Machine-learning estimates, not calculations

{"formula": "monoclinic scandium niobate (010) grown on orthorhombic Sr3GeO(010)", "xc": "ML-predicted r2SCAN+rVV10", "W_sep [J/m2]": 1.49}
{"formula": "cubic LaRh2(110) grown on tetragonal cadmium tin arsenide (110)", "xc": "ML-predicted r2SCAN+rVV10", "remark": "this method failed a lab check: work of separation", "W_sep [J/m2]": 2.23}
{"formula": "trigonal tantalum hemicarbide (01-11) grown on cubic PrHg(110)", "xc": "ML-predicted r2SCAN+rVV10", "W_sep [J/m2]": 2.29}
{"formula": "hexagonal YCu5(0001) grown on cubic ThGe(100)", "xc": "ML-predicted r2SCAN+rVV10", "W_sep [J/m2]": 2.35}
{"formula": "orthorhombic BaPd(010) grown on cubic ThRh3(110)", "xc": "ML-predicted r2SCAN+rVV10", "W_sep [J/m2]": 2.13}
{"formula": "orthorhombic lanthanum ferrite (110) grown on rhombohedral calcium stannate (0001)", "xc": "ML-predicted r2SCAN+rVV10", "W_sep [J/m2]": 1.4}
{"formula": "Ibam V6Si5(110) on P42/mnm CoGa3(100)", "xc": "ML-predicted r2SCAN+rVV10", "W_sep [J/m2]": 2.88}
{"formula": "orthorhombic tantalum monoboride (010) grown on cubic nickel monoaluminide (110)", "xc": "ML-predicted r2SCAN+rVV10", "W_sep [J/m2]": 4.34}